{"compound": "YAuO2", "space_group": "C2/m", "method": "ML-r²SCAN shifted to the HSE06 gap + SOC", "direct absorption coefficient at 589 nm [per μm]": 0}
{"compound": "C24H26N2O2Ti2", "space_group": "P-1, no. 2", "method": "ML-r²SCAN+rVV10 shifted to the HSE06 gap", "direct absorption coefficient at 589 nm [per μm]": 0}
{"compound": "iron indium selenide (FeIn2Se4)", "space_group": "I-4, no. 82", "method": "ML-r²SCAN+rVV10 shifted to the HSE06 gap", "direct absorption coefficient at 589 nm [per μm]": 0}
{"compound": "Y2AgSb6As4O26", "space_group": "P-1, no. 2", "method": "ML-r²SCAN shifted to the HSE06 gap", "direct absorption coefficient at 589 nm [per μm]": 0}
{"compound": "ordered TiBr0.5Cl1.5", "space_group": "Pmn21, no. 31", "method": "ML-r²SCAN+U+rVV10 shifted to the HSE06 gap", "direct absorption coefficient at 589 nm [per μm]": 0}
{"compound": "CsGd(SeO4)2", "space_group": "Pmm2", "method": "ML-r²SCAN shifted to the HSE06 gap", "direct absorption coefficient at 589 nm [per μm]": 0}
{"compound": "Co2Cr3Sb(PO4)6", "space_group": "P1", "method": "ML-r²SCAN+U shifted to the HSE06 gap", "direct absorption coefficient at 589 nm [per μm]": 0}
{"compound": "RbPSbS3", "space_group": "R-3m, no. 166", "method": "ML-r²SCAN shifted to the HSE06 gap", "direct absorption coefficient at 589 nm [per μm]": 0}
{"compound": "C6H4N2O2", "space_group": "P21/c", "method": "ML-r²SCAN+rVV10 shifted to the HSE06 gap", "direct absorption coefficient at 589 nm [per μm]": 0}
{"compound": "yttrium gallium gold oxide (YGa2AuO6)", "space_group": "Pnnm, no. 58", "method": "ML-r²SCAN shifted to the HSE06 gap", "direct absorption coefficient at 589 nm [per μm]": 0}
{"compound": "KV(PO4)F", "space_group": "Pna21, no. 33", "method": "ML-r²SCAN+U shifted to the HSE06 gap", "direct absorption coefficient at 589 nm [per μm]": 0}
{"compound": "potassium zinc antimonide (K4ZnSb2)", "space_group": "R-3m, no. 166", "method": "ML-r²SCAN+rVV10 shifted to the HSE06 gap", "direct absorption coefficient at 589 nm [per μm]": 1}
{"compound": "Cs2Ba6GeAs6P2", "space_group": "P1, no. 1", "method": "ML-r²SCAN+rVV10 shifted to the HSE06 gap", "direct absorption coefficient at 589 nm [per μm]": 15}
{"compound": "NaLiLa2Ti4O12", "space_group": "C222, no. 21", "method": "ML-r²SCAN shifted to the HSE06 gap", "direct absorption coefficient at 589 nm [per μm]": 0}
{"compound": "C6H8AgN3O2", "space_group": "P21, no. 4", "method": "ML-r²SCAN+rVV10 shifted to the HSE06 gap", "direct absorption coefficient at 589 nm [per μm]": 0}
{"compound": "Sn17Te5Se9O3", "space_group": "P21/m, no. 11", "method": "ML-r²SCAN+rVV10 shifted to the HSE06 gap", "direct absorption coefficient at 589 nm [per μm]": 43}
{"compound": "cadmium manganese selenide (Cd2MnSe3)", "space_group": "Cc, no. 9", "method": "ML-r²SCAN+rVV10 shifted to the HSE06 gap", "direct absorption coefficient at 589 nm [per μm]": 2}
{"compound": "C12H12I4CuN2", "space_group": "P-1, no. 2", "method": "ML-r²SCAN+rVV10 shifted to the HSE06 gap", "direct absorption coefficient at 589 nm [per μm]": 0}
{"compound": "Li3FCl2", "space_group": "Immm, no. 71", "method": "ML-r²SCAN+rVV10 shifted to the HSE06 gap", "direct absorption coefficient at 589 nm [per μm]": 0}
{"compound": "Cs2BaYbBi2 intermetallic", "space_group": "P-4m2, no. 115", "method": "ML-r²SCAN+rVV10 shifted to the HSE06 gap", "direct absorption coefficient at 589 nm [per μm]": 7}
{"compound": "RbB5O8", "space_group": "Pnma, no. 62", "method": "ML-r²SCAN shifted to the HSE06 gap", "direct absorption coefficient at 589 nm [per μm]": 0}
{"compound": "Rb4GeS4", "space_group": "P-421c, no. 114", "method": "ML-r²SCAN shifted to the HSE06 gap", "direct absorption coefficient at 589 nm [per μm]": 0}
{"compound": "RbBi3S4I2", "space_group": "P42/mcm, no. 132", "method": "ML-r²SCAN shifted to the HSE06 gap + SOC", "direct absorption coefficient at 589 nm [per μm]": 22}
{"compound": "neodymium yttrium aluminum oxide (NdY3Al4O12)", "space_group": "R32, no. 155", "method": "ML-r²SCAN shifted to the HSE06 gap", "direct absorption coefficient at 589 nm [per μm]": 0}
{"compound": "sodium bismuth fluoride (NaBiF4)", "space_group": "I41/a, no. 88", "method": "ML-r²SCAN shifted to the HSE06 gap", "direct absorption coefficient at 589 nm [per μm]": 0}
{"compound": "C12H12Br4O2", "space_group": "C2/c, no. 15", "method": "ML-r²SCAN+rVV10 shifted to the HSE06 gap", "direct absorption coefficient at 589 nm [per μm]": 0}
{"compound": "Rb2Pt(IO3)6", "space_group": "R-3, no. 148", "method": "ML-r²SCAN shifted to the HSE06 gap", "direct absorption coefficient at 589 nm [per μm]": 0}
{"compound": "NiSn(SO4)2", "space_group": "P-1, no. 2", "method": "ML-r²SCAN+U shifted to the HSE06 gap", "direct absorption coefficient at 589 nm [per μm]": 0}
{"compound": "Si11H12ClF3N2O2RuS", "space_group": "P-1, no. 2", "method": "ML-r²SCAN+rVV10 shifted to the HSE06 gap", "direct absorption coefficient at 589 nm [per μm]": 0}
{"compound": "PtO2(O2)", "space_group": "C2/m, no. 12", "method": "ML-r²SCAN+rVV10 shifted to the HSE06 gap", "direct absorption coefficient at 589 nm [per μm]": 0}
{"compound": "ZnSiSbAs", "space_group": "Cc", "method": "ML-r²SCAN+rVV10 shifted to the HSE06 gap", "direct absorption coefficient at 589 nm [per μm]": 5}
{"compound": "iron silver oxide (Fe2Ag2O7)", "space_group": "Fdd2, no. 43", "method": "ML-r²SCAN+U shifted to the HSE06 gap", "direct absorption coefficient at 589 nm [per μm]": 28}